According to ML-DFT (r2SCAN), Zr7FePb4N2O17 (P212121) (remark: without LO-TO splitting) has a highest phonon wavenumber at q = 0 (without LO–TO splitting) of 828 cm^-1. According to ML-DFT (r2SCAN), a largely disordered Al3Hf/amorphous Al2O3 gate stack (remark: a learned potential made the glass; this method failed a lab check) has an effective metal work function of 3.63 eV. At the ML-DFT (r2SCAN) level, the CuInZrSe3 (001) surface (P21/m) shows an ionisation energy of 4.94 eV. According to ML-r²SCAN+rVV10, Ge3C2S2 (R-3m) has a predicted bandgap of 0.19 eV. At the ML-HSE06 with spin-orbit coupling where it matters, averaged at 300 K, over all directions level, YAuSe2 (Ama2) shows an average hole effective mass (HSE06) of 0.47 m₀. At the ML-DFT (r2SCAN) level, one silver and one palladium atom with their lattice sites swapped in Ag2PdO3 (P63cm) (charge: 0) shows a defect formation energy E_form of a closely spaced antisite pair of 1.75 eV. At the ML model of a dielectric-dependent hybrid with spin–orbit coupling level, a β-Al0.25In0.25Ga1.5O3/β-In0.5Ga1.5O3 heterostructure grown on β-Al0.5Ga1.5O3(010) (remark: this method failed a lab check) shows a valence band offset Ev(first layer) − Ev(second layer) of -0.04 eV. According to ML-RPBE, the lutetium nickelate (100) surface (Pnma) has a N adsorption energy (RPBE) of 1.86 eV. At the ML-DFT-PBEsol level, the V11Al4 (301) surface (P42/mnm) shows an E_vac − EF of 4.19 eV. At the ML-r²SCAN+U level, VHfFeO6 (P42nm) (at 300 kelvin) shows a phonon thermal conductivity of the isotopically pure crystal of 3.3 W m⁻¹ K⁻¹. According to ML-DFT (r2SCAN), a Ru3Al/amorphous ZrO2 gate stack (remark: a learned potential made the glass; this method failed a lab check) has an effective metal work function of 4.30 eV. According to ML-r²SCAN+U, zinc metaborate (Fd-3m) (at 300 kelvin) has a phonon thermal conductivity of the isotopically pure crystal of 26.0 W m⁻¹ K⁻¹. According to an ML model of a dielectric-dependent hybrid with spin–orbit coupling, a Ba0.5Ca0.5Sn0.5Ti0.5O3/CaZrO3 heterostructure grown on LaAl0.75Sc0.25O3(001) (remark: this method failed a lab check) has a conduction band offset Ec(second layer) − Ec(first layer) of 1.07 eV. According to ML-r²SCAN with HSE06 band edges, GdSi2 in contact with β-Ga2O3(100) (remark: this method failed a lab check; 4f levels left out) has an n-type barrier height of 0.15 eV. According to an ML model of the study of adsorption in HSE06 (starting from r²SCAN+rVV10's structures), the (10-10) surface of Li2Mg3Be2Sn3As8 (P63mc) has an adsorption energy E_ads of S at the HSE06 level of -0.64 eV. At the ML-DFT (r2SCAN) level, As solute in Ni at 900 K shows a free energy of grain boundary segregation of -0.61 eV. At the ML-RPBE level, the Ta2ReCo9 (11-23) surface (R-3m) shows an E_ads of CH3 (RPBE) of 0.22 eV. At the ML-DFT (r2SCAN) level, the CaRh2Zn2 (210) surface (P4/mbm) shows a surface energy γ of 1.39 J m⁻². According to ML-r²SCAN+U, SrCa3Co4As8O32 (P21/m) has a predicted bandgap of 0.75 eV. According to ML-hybrid DFT (HSE06), La substituting for Ba in BaNiO2 (Cmcm) (remark: further charges may be stable) has a (0/+) thermodynamic transition level above the valence band edge of 1.75 eV. According to ML-HSE06 on a learned potential's paths, interstitial O (O_i) diffusion in Sc3Ga2AuO9 (Pm) (ion charge: 2, path: the easiest) has a migration energy barrier of 1.11 eV. At the ML-DD-RSH-CAM level, P substituting for S in Ag2ZnGeS4 (I-4) (remark: further charges may be stable) shows a (−/0) thermodynamic transition level above the valence band edge of 1.43 eV. According to ML-r²SCAN+rVV10, Li2ZnSe2 (P3m1) (at 300 kelvin) has a phonon thermal conductivity of the isotopically pure crystal of 4.5 W m⁻¹ K⁻¹. According to ML-DFT-PBEsol, the BaPa4O10 (411) surface (I4/mmm) has a surface energy γ of 0.98 J m⁻².